Properties predicted by machine learning (not calculations)

With ML-r2SCAN with hybrid band edges, after melting in r2SCAN, we obtain for a-Al0.6Si0.4O1.7 in contact with Ge (remark: this method failed a lab check) a conduction band discontinuity (Al0.6Si0.4O1.7 minus Ge) of 3.7 eV.

Calculations on amorphous Al0.8B0.2O1.5 on monolayer MoS2 with ML-r2SCAN with hybrid band edges (remark: a learned potential made the glass; this method failed a lab check) yield a conduction band discontinuity (Al0.8B0.2O1.5 minus MoS2) of 2.4 eV.

With ML-r2SCAN with hybrid band edges, we obtain for amorphous Hf0.8P0.2O2.1 on 4H-SiC (remark: a learned potential made the glass; this method failed a lab check) a conduction band discontinuity (Hf0.8P0.2O2.1 minus 4H-SiC) of 1.5 eV.

Calculations on a-Ba0.7Nb0.3O1.45 in contact with Ge with ML-r2SCAN with hybrid band edges (remark: a learned potential made the glass; this method failed a lab check) yield a conduction band discontinuity (Ba0.7Nb0.3O1.45 minus Ge) of 2.3 eV.

Calculations on a-GaPO4 in contact with SiGe3 with ML-r2SCAN with hybrid band edges (remark: a learned potential made the glass; this method failed a lab check) yield a conduction band discontinuity (GaPO4 minus SiGe3) of 2.4 eV.

With ML-r2SCAN with hybrid band edges, we obtain for amorphous Ti0.7Ca0.3O1.7 on GaN (remark: a learned potential made the glass; this method failed a lab check) a conduction band discontinuity (Ti0.7Ca0.3O1.7 minus GaN) of 1.0 eV.

With ML-r2SCAN with hybrid band edges, we obtain for amorphous B0.9Al0.1O1.5 on 4H-SiC (remark: a learned potential made the glass; this method failed a lab check) a conduction band discontinuity (B0.9Al0.1O1.5 minus 4H-SiC) of 3.3 eV.

With ML-r2SCAN with hybrid band edges, we obtain for a-HfN2 in contact with 1L-MoSe2 (remark: a learned potential made the glass; this method failed a lab check) a conduction band discontinuity (HfN2 minus MoSe2) of 0.6 eV.

Calculations on a-Nb0.9Mg0.1O1.43N0.61 in contact with 4H-SiC with ML-r2SCAN with hybrid band edges (remark: a learned potential made the glass; this method failed a lab check) yield a conduction band discontinuity (Nb0.9Mg0.1O1.43N0.61 minus 4H-SiC) of -0.7 eV.

With ML-r2SCAN with hybrid band edges, we obtain for a-ZrO1.45N0.36 in contact with 1L-WSe2 (remark: a learned potential made the glass; this method failed a lab check) a conduction band discontinuity (Zr1O1.45N0.36 minus WSe2) of 0.9 eV.

Calculations on a-Ti0.8Al0.2O1.9 in contact with InGaAs2 with ML-r2SCAN with hybrid band edges (remark: a learned potential made the glass; this method failed a lab check) yield a conduction band discontinuity (Ti0.8Al0.2O1.9 minus InGaAs2) of 1.6 eV.

With ML-r2SCAN with hybrid band edges, we obtain for amorphous Si1O0.44N1.04 on 4H-SiC (remark: a learned potential made the glass; this method failed a lab check) a conduction band discontinuity (Si1O0.44N1.04 minus 4H-SiC) of 2.0 eV.

With ML-r2SCAN with hybrid band edges, we obtain for a-Ca0.6P0.4O1.6 in contact with In2AsP (remark: a learned potential made the glass; this method failed a lab check) a conduction band discontinuity (Ca0.6P0.4O1.6 minus In2AsP) of 4.1 eV.

With ML-r2SCAN with hybrid band edges, we obtain for amorphous Sc0.9Ta0.1O1.37P0.15 on GaN (remark: a learned potential made the glass; this method failed a lab check) a conduction band discontinuity (Sc0.9Ta0.1O1.37P0.15 minus GaN) of 1.8 eV.

Calculations on a-Ba0.9Al0.1O2 in contact with 4H-SiC with ML-r2SCAN with hybrid band edges (remark: a learned potential made the glass; this method failed a lab check) yield a conduction band discontinuity (Ba0.9Al0.1O2 minus 4H-SiC) of 0.3 eV.

Calculations on amorphous Si0.6Zr0.4O2 on Si with ML-r2SCAN with hybrid band edges (remark: a learned potential made the glass; this method failed a lab check) yield a conduction band discontinuity (Si0.6Zr0.4O2 minus Si) of 2.0 eV.

With ML-r2SCAN with hybrid band edges, we obtain for amorphous Sr0.8Y0.2O1.1 on GaN (remark: a learned potential made the glass; this method failed a lab check) a conduction band discontinuity (Sr0.8Y0.2O1.1 minus GaN) of 1.1 eV.

Calculations on a-CdO in contact with 1L-MoS2 with ML-r2SCAN with hybrid band edges (remark: a learned potential made the glass; this method failed a lab check) yield a conduction band discontinuity (CdO minus MoS2) of -0.3 eV.

With ML-r2SCAN with hybrid band edges, we obtain for a-Zr0.6Hf0.4O2 in contact with InGaAs2 (remark: a learned potential made the glass; this method failed a lab check) a conduction band discontinuity (Zr0.6Hf0.4O2 minus InGaAs2) of 2.5 eV.

With ML-r2SCAN with hybrid band edges, we obtain for a-GaO1.09N0.27 in contact with GaN (remark: a learned potential made the glass; this method failed a lab check) a conduction band discontinuity (Ga1O1.09N0.27 minus GaN) of 0.2 eV.

Calculations on a-Al0.7Nb0.3O1.35 in contact with 4H-SiC with ML-r2SCAN with hybrid band edges (remark: a learned potential made the glass; this method failed a lab check) yield a conduction band discontinuity (Al0.7Nb0.3O1.35 minus 4H-SiC) of 0.2 eV.

Calculations on a-Si0.7Ti0.3O2 in contact with 4H-SiC with ML-r2SCAN with hybrid band edges (remark: a learned potential made the glass; this method failed a lab check) yield a conduction band discontinuity (Si0.7Ti0.3O2 minus 4H-SiC) of 1.2 eV.

With ML-r2SCAN with hybrid band edges, we obtain for a-LuNbO4 in contact with GaN (remark: a learned potential made the glass; this method failed a lab check) a conduction band discontinuity (LuNbO4 minus GaN) of 1.1 eV.

With ML-r2SCAN with hybrid band edges, we obtain for a-Al2Sr2O5 in contact with 1L-WSe2 (remark: a learned potential made the glass; this method failed a lab check) a conduction band discontinuity (Al2Sr2O5 minus WSe2) of 2.8 eV.

Calculations on a-Dy2O3 in contact with 1L-WS2 with ML-r2SCAN with hybrid band edges (remark: a learned potential made the glass; this method failed a lab check; 4f levels left out) yield a conduction band discontinuity (Dy2O3 minus WS2) of 2.9 eV.

Calculations on a-Ti0.6Si0.4O2 in contact with GaN with ML-r2SCAN with hybrid band edges (remark: a learned potential made the glass; this method failed a lab check) yield a conduction band discontinuity (Ti0.6Si0.4O2 minus GaN) of 1.4 eV.

Calculations on amorphous Ti0.9Zn0.1O1.63N0.18 on GaN with ML-r2SCAN with hybrid band edges (remark: a learned potential made the glass; this method failed a lab check) yield a conduction band discontinuity (Ti0.9Zn0.1O1.63N0.18 minus GaN) of 0.5 eV.

With ML-r2SCAN with hybrid band edges, we obtain for a-Hf0.7Y0.3O1.35N0.34 in contact with 4H-SiC (remark: a learned potential made the glass; this method failed a lab check) a conduction band discontinuity (Hf0.7Y0.3O1.35N0.34 minus 4H-SiC) of 0.3 eV.

Calculations on a-Nb0.8Sc0.2O2.3 in contact with 4H-SiC with ML-r2SCAN with hybrid band edges (remark: a learned potential made the glass; this method failed a lab check) yield a conduction band discontinuity (Nb0.8Sc0.2O2.3 minus 4H-SiC) of -0.1 eV.

With ML-r2SCAN with hybrid band edges, we obtain for a-La0.8Tm0.2O1.5 in contact with GaN (remark: a learned potential made the glass; this method failed a lab check; 4f levels left out) a conduction band discontinuity (La0.8Tm0.2O1.5 minus GaN) of 1.7 eV.

Calculations on a-Be2B2O5 in contact with 4H-SiC with ML-r2SCAN with hybrid band edges (remark: a learned potential made the glass; this method failed a lab check) yield a conduction band discontinuity (Be2B2O5 minus 4H-SiC) of 2.7 eV.

Calculations on a-Si0.9Lu0.1O1.95 in contact with 4H-SiC with ML-r2SCAN with hybrid band edges (remark: a learned potential made the glass; this method failed a lab check) yield a conduction band discontinuity (Si0.9Lu0.1O1.95 minus 4H-SiC) of 2.6 eV.